formula; symmetry; system; method; remark; result
Ge(110) with a ZrPd3 overlayer; -; -; ML-r²SCAN; -; interface energy 0.86 J/m^2
Bi4SiO8; C2/m; Mg_Bi; ML-HSE; further charges may be stable; acceptor level (0/−) above Ev 0.46 eV
Zr-C amorphous alloy (20 at.% C, balance Zr); -; -; ML-r²SCAN; "a learned potential made the glass; the modulus is about 15% above a fully relaxed glass's"; tensile modulus 92 GPa
Ta3LaO9; Pnma; (101) face, from the bulk band edges; ML-HSE; -; ionization potential (IP) 7.32 eV